Estimates, from a fitted model

Columns: ML-estimated formation enthalpy [eV per atom]; ML-estimated Debye characteristic temperature [K]; ML-estimated isotropic shear modulus [GPa]; ML-estimated modulus of elasticity [GPa]; ML-estimated highest phonon frequency [cm⁻¹]
LiH<sub>4</sub>FO<sub>2</sub> | -1.55 438 14.2 35 3449
NbOs<sub>2</sub> | -0.11 354 130 350 262
K<sub>2</sub>NaGaCl<sub>6</sub> | -1.95 233 10.8 27 325
Co<sub>0.92</sub>Ga<sub>0.08</sub>S<sub>0.89</sub> | -0.53 402 53 140 385
Hf<sub>5</sub>Mg<sub>3</sub> | -0.02 253 41.8 110 248
NaO<sub>5</sub>SnW | -2.09 358 43.8 110 918
Al<sub>3</sub>Fe<sub>5</sub> | -0.23 488 73 190 356
Ag<sub>6</sub>As<sub>4</sub>S<sub>9</sub> | -0.16 181 12.5 33 394
KIO<sub>2</sub>Br<sub>2</sub> | -0.91 143 7.3 19 629
cubic Rb<sub>2</sub>NaCeCl<sub>6</sub> (Fm-3m) | -2.44 194 9.9 26 259
TeH4Te3 | 0.08 146 6.7 17 1878
Zr<sub>6</sub>Ta<sub>5</sub>O | -0.48 221 48.6 130 365
AgTbF<sub>4</sub> | -3.27 284 27.8 73 434
HfH | -0.45 316 62 160 1420
tetragonal InIO (P4/nmm) | -1.30 179 17.8 44 568
cubic ClHfNi<sub>2</sub> (Fm-3m) | -0.84 254 39.7 110 276